Estimates, from a fitted model

For each compound: ML-estimated shear modulus [GPa]; ML-estimated highest phonon frequency [cm⁻¹]
BHSe2: 14.2, 2142
Sc2Mo2O7: 83, 744
SrZnGeS4: 22.4, 438
Co2Si0.97C0.03O4: 61, 1013